The following values are all machine-learning estimates of the named functional's results, rather than calculations or measurements. Some random noise has been added.

The surrogate r2SCAN+rVV10 prediction for the separation energy per unit area (after relaxation, impurity kept on the side that minimizes the energy) of the W(110)-on-α-cristobalite-structured SiO₂(111) interface carrying 11.4 atoms/nm² of S (remark: this method failed a lab check: a work of adhesion's change between two substrates) is about 0.47 J m-2.
Next is the Ni_i-Te_Ge complex in α-germanium, where surrogate HSE06 hybrid DFT puts the pair binding energy (neutral defects, > 0 is attractive) at 0.63 eV.
For reference, the surrogate r2SCAN meta-GGA interfacial work of separation (both surfaces relaxed, impurity retained by the one that binds it more strongly) for an overlayer of Mg(0001) on Ti-terminated Ti₂GaC(0001) with Cl at a dose of 8.8e14 cm^-2 at the buried interface (remark: not checked against measurements) is about 0.0 J m-2.
The surrogate r2SCAN meta-GGA prediction for the best-site segregation energy of an interstitial Mn atom at the plane of contact between BeAu and Si(111) (remark: an idealized interface) is -1.18 eV.
For the relaxed separation energy per unit area for an overlayer of Au(111) on zinc blende-structured SiC(110) with Si at an areal density of 2.1 nm^-2 at the buried interface (remark: not checked against measurements), the surrogate r2SCAN meta-GGA value is 1.8 J m-2.
With the surrogate HSE06 hybrid DFT functional, the E_bind for neutral defects (positive = bound) for the Cu_i–Re_Ti complex in anatase TiO2 (No. 141) works out to 2.5 eV.
According to surrogate r2SCAN meta-GGA, the interfacial segregation energy for an interstitial Sc atom at the interface of Si(100) with an overlayer of NbCo₂Ga (remark: an idealized interface) equals -3.6 eV.
Q: What is the surrogate r2SCAN meta-GGA work of adhesion (energy per area to part the interface into relaxed surfaces, leaving the impurity where the energy is lower) for the Cu(111)/N-terminated tungsten carbide-structured TaN(101̄2) interface after the addition of 13.6 atoms of Cr per square nanometre (remark: not checked against measurements)? A: 3.4 J m-2.
With exchange and correlation described by surrogate r2SCAN meta-GGA, the segregation energy (dopant energy at the best interface site minus that inside the semiconductor) for Al₂O₃ on Si(100) with P at a site normally held by Si at the interface (remark: an idealized interface; a learned potential made the glass) is about -0.6 eV.
The surrogate r2SCAN meta-GGA value of the relaxed film-substrate work of separation for a layer of Sb(0001) on a substrate of GaN(112̄0) with 0.43 ML of B sandwiched between them (remark: not checked against measurements) is 0.4 J m-2.
